Properties predicted by machine learning for known or invented materials:

Within ML-r²SCAN+rVV10 with HSE06 band edges, tetragonal Ba$_{2}$SnO$_{4}$ (001) on top of orthorhombic LaOS (201) is found to have a valence offset (film less substrate) of -1.52 eV. monoclinic Ag$_{2}$SiS$_{3}$ (001) on top of tetragonal AlGaAs$_{2}$ (100) [zincblende (110)] was studied in ML-r²SCAN+rVV10 with HSE06 band edges, where its valence offset (film less substrate) equals -0.93 eV.